Machine-learning estimates, not calculations

Compound; Symmetry; Case; Method; Remark; Result
baddeleyite-type HfO2; -; As_O-Sc_Hf associate; ML-predicted hybrid DFT (HSE06); -; pair binding energy (Fermi level at the host's own trapped hole's level, energy cost of separating the pair) 1.64 eV
2H-AlN; -; P_N-Sn_Al associate; estimated hybrid DFT (HSE06); shallow levels aren't counted; charge-state transition level (2+/+) referenced to the VBM 0.24 eV
diamond-cubic Si; Fd-3m; migration of the La interstitial, singly positive; ML-DFT (r2SCAN); -; migration barrier 1.48 eV